crystal	space group	system	functional	remark	result
NbAsGe2Sn2	Pmma	(001) surface	ML-RPBE	-	H adsorption energy (RPBE) 0.14 eV
Sc4Ru2RhSn	R-3m	-	ML-DFT-r2SCAN	-	estimated energy band gap 0.00 eV
K₄Gd₃In₅Mo₅O₂₉	P1, No. 1	-	ML-DFT-r2SCAN	-	conduction-band effective mass 5.3 m0
Ni(001) on SrO(110) (rock salt structure)	-	-	ML-r2SCAN+rVV10 with HSE06 band edges	-	n-type Schottky barrier height 1.73 eV
LuBe₂B₆H₃PdO₁₅	R3c, No. 161	-	ML-DFT-r2SCAN	-	hole effective mass mh* 8.3 m0
Ba2Au17	R-3m	-	ML-DFT-r2SCAN	-	bulk modulus K 106 GPa
cubic HoS(100)/hexagonal GaN(101̄0) interface	-	-	ML-r2SCAN+rVV10 with HSE06 band edges	this method failed a lab check; 4f levels left out	n-type Schottky barrier height 0.87 eV
C₁₈H₁₅N₃O₄	P1̄, No. 2	neutral point defect Vac_H, H-rich	ML-DFT-r2SCAN	-	ΔEf 1.84 eV
RbCd(YO₂)₃	R3, No. 146	-	ML-DFT-r2SCAN	-	ε(0) 14.4
CaLa₁₀Bi₅Sb₂N₅ (212) surface	P4/mmm, No. 123	-	ML-DFT-PBEsol	-	workfunction 2.95 eV
FrRhF₅	Immm, No. 71	-	ML-DFT-HSE06	-	estimated energy band gap 2.38 eV
LaIr2CdBi2	P-4m2	-	ML-DFT-r2SCAN	-	bulk modulus K 102 GPa
K4Mg3ZnAs4	P-42m	-	ML-G0W0 with spin-orbit coupling	-	estimated energy band gap 2.11 eV
β-AlGaO3/β-Al1.5Ga0.5O3 on β-Ga2O3(001)	-	-	an ML model of a dielectric-dependent hybrid with spin–orbit coupling	this method failed a lab check	conduction band discontinuity ΔEc (positive if higher in β-Al₁.₅Ga₀.₅O₃) 0.37 eV
SrCd₂As₂	P3̄m1, No. 164	-	ML-DFT-r2SCAN	-	bulk modulus K 54 GPa
two-layer InSe₂O₅(OH) slab	-	-	ML-r2SCAN+rVV10	this method failed a lab check	reversible work of separation per unit interface area 0.282 J/m2
cubic TiW(110) [bcc (110)] on orthorhombic KNbO₃(010), coincidence cell 3	-	-	ML-r2SCAN+rVV10	this method failed a lab check	work of separation (WoS) 2.24 J/m2
NdLaB₂N₄ (011̄2) surface	R32, No. 155	-	ML-DFT-r2SCAN	4f levels left out	IP 2.96 eV
Y2In on InAs(001)	-	-	ML-DFT-r2SCAN	-	interface energy -1.64 J/m2
amorphous Ca0.7Si0.3O1.3 on 4H-SiC	-	-	ML-r2SCAN with hybrid band edges	a learned potential made the glass; this method failed a lab check	conduction-edge offset (barrier for electrons) 0.57 eV
amorphous W83Ge17 oxide	-	-	ML-r2SCAN+rVV10	a learned potential made the glass	volumetric mass density 5.14 g/cm^3
amorphous Se₄₀Te₂₇Ge₂₅Sb₈	-	-	an ML model of a learned potential	-	volumetric mass density 4.77 g/cm^3
C₁₂H₂₂CoO₆ (112) surface	P1̄, No. 2	from the bulk band edges	ML-DFT-r2SCAN	-	IP 4.87 eV
Li₂TaVO₆	Pmn2₁, No. 31	-	ML-DFT-HSE06	-	high-frequency dielectric constant ε∞ 4.17
FrNa2Mo4PS14	P63	(10-10) surface, from the bulk band edges	ML-DFT-HSE06	-	IP 5.36 eV
Al₄SiO₈	C2/m, No. 12	-	ML-DFT-r2SCAN	-	hole effective mass mh* 3.9 m0
La₂Rh₂Zn (010) surface	Immm, No. 71	-	ML-r2SCAN+rVV10	-	workfunction 3.14 eV
In₀.₆₂₅Al₀.₃₇₅P/Al₀.₇₅Ga₀.₂₅As₀.₈₇₅P₀.₁₂₅ heterojunction, coherently strained to (001)-oriented GaAs₀.₂₅P₀.₇₅	-	-	ML-HSE06 with spin–orbit coupling	this method failed a lab check	conduction band discontinuity ΔEc (positive if higher in Al₀.₇₅Ga₀.₂₅As₀.₈₇₅P₀.₁₂₅) 0.00 eV
Cu(001)–TeO₂(101) (paratellurite structure) interface	-	-	ML-r2SCAN+rVV10	this method failed a lab check	interfacial cleavage energy 0.89 J/m2
Pd(001) on NiGe(210) (MnP structure)	-	-	ML-r2SCAN+rVV10	this method failed a lab check	interfacial cleavage energy 3.40 J/m2
thallium bismuth sulfide (011̄2) surface	R3̄m, No. 166	from the bulk band edges	ML-DFT-HSE06	-	IP 4.85 eV
MgAlSi (101) surface	Pnma, No. 62	-	ML-DFT-r2SCAN	-	workfunction 3.67 eV